Machine-learning estimates (not calculations):

compound; theory; remark; density [g/cm³]
amorphous lanthanum zirconium oxide (La0.8Zr0.2O1.6); ML-r2SCAN+rVV10; a learned potential made the glass; 6.1
Zr-Si-Ti glass (29 at.% Si and 16 at.% Ti, balance Zr); ML-DFT (r2SCAN); a learned potential made the glass; 5.6